Estimated by a model fitted to DFT

monoclinic HfO2, Mo_Hf-Na_i complex | ML-estimated HSE06 | binding energy (positive if they attract) (Mo_Hf(-1) + Na_i(-1) → Mo_Hf–Na_i(-2)) 1.07 eV
cubic ZnTe, complex of a Fe atom occupying a Zn site and P at a Zn site | ML-predicted HSE06 | binding energy when E_F lies at the valence band's top 0.1 eV
wurtzite AlN, one Co atom in an interstitial position directly beside the Sb_Al substitutional defect | ML-HSE06 | binding energy for Sb_Al(+2) + Co_i(+2) → Sb_Al–Co_i(+4) -2.07 eV
α-quartz SiO2, nearest-neighbour pair of an interstitial K atom and F occupying one O site | estimated HSE06 | energy released by the reaction F_O(-1) + K_i(+1) → F_O–K_i(0) 1.78 eV
wurtzite ZnO, complex of an Ag_Zn substitution and interstitial Ni | estimated HSE06 | binding energy (positive if they attract) (Fermi level at mid-gap) 1.18 eV
alpha-Al2O3, substitutional Zn on the Al site with Sn at a site normally held by Al as its nearest neighbour | ML-estimated HSE06 | energy gain upon Sn_Al(+1) + Zn_Al(0) → Sn_Al–Zn_Al(+1) 0.11 eV
zinc-blende GaAs [F-43m], nearest-neighbour configuration of the Sn_Ga substitutional defect and interstitial F | surrogate HSE06 | binding energy with the Fermi level at the valence band's top -0.04 eV
β-Ga2O3, C at a site normally held by O in the first coordination shell of substitutional C on the Ga site | surrogate HSE06 | binding energy (positive if they attract) (C_Ga(+1) + C_O(+2) → C_Ga–C_O(+3)) 2.55 eV